| Compound | Space group | Theory | 650 nm reflectance [%] |
|---|---|---|---|
| Hf30Mg6Zn4C5N5 | P42/mmc | ML-DFT (r2SCAN) | 51.1 |